{"compound": "K4NpSe5", "space_group": "I4/m", "method": "ML-r2SCAN+rVV10", "electron effective mass [m_e]": 5}
{"compound": "tetragonal KEuInGeBr₅F", "space_group": "P4mm", "method": "ML-r2SCAN+rVV10", "electron effective mass [m_e]": 0.4}
{"compound": "monoclinic CuS₃O₉", "space_group": "Cc", "method": "ML-r2SCAN+U", "electron effective mass [m_e]": 27}
{"compound": "hexagonal Rb₂PuCl₆ (rubidium plutonium chloride)", "space_group": "P6₃mc", "method": "ML-r2SCAN+rVV10", "electron effective mass [m_e]": 16}
{"compound": "tetragonal CsLiBrCl", "space_group": "P4/nmm", "method": "ML-r2SCAN+rVV10", "electron effective mass [m_e]": 0.4}
{"compound": "rhombohedral Sc₂(SO₄)₃", "space_group": "R3̄", "method": "ML-r²SCAN", "electron effective mass [m_e]": 12}
{"compound": "monoclinic AgAuSiSe₃", "space_group": "Cc", "method": "ML-r2SCAN+rVV10", "electron effective mass [m_e]": 0.4}
{"compound": "monoclinic LiCuSe₂ (lithium copper selenide)", "space_group": "P2₁/c", "method": "ML-r2SCAN+rVV10", "electron effective mass [m_e]": 0.5}
{"compound": "trigonal K₂Sc₃AlO₇ (potassium scandium aluminum oxide)", "space_group": "P3̄1m", "method": "ML-r2SCAN+rVV10", "electron effective mass [m_e]": 1.3}
{"compound": "monoclinic La₂CaRhO₆ (lanthanum calcium rhodium oxide)", "space_group": "P2₁/c", "method": "ML-HSE06", "electron effective mass [m_e]": 7}
{"compound": "rhombohedral Rb₄Ac₃LuPt₄O₁₂", "space_group": "R32", "method": "ML-r²SCAN", "electron effective mass [m_e]": 1.8}
{"compound": "rhombohedral Sr₃Lu₄O₉ (strontium lutetium oxide)", "space_group": "R3", "method": "ML-HSE06 with spin-orbit coupling where it matters, over all directions", "electron effective mass [m_e]": 0.5}
{"compound": "Sr4Gd2Hg3Se10", "space_group": "Cmc21", "method": "ML-r2SCAN+rVV10", "electron effective mass [m_e]": 0.24}
{"compound": "triclinic N₁₂H₁₄O₄Ta₃", "space_group": "P1̄", "method": "ML-r2SCAN+rVV10", "electron effective mass [m_e]": 6}
{"compound": "Sr2Pb(OH)6", "space_group": "Cc", "method": "ML-r2SCAN+rVV10", "electron effective mass [m_e]": 1.2}
{"compound": "tetragonal ordered Cs₀.₅Rb₀.₅Pb", "space_group": "I4₁/acd", "method": "ML-r2SCAN+rVV10", "electron effective mass [m_e]": 0.4}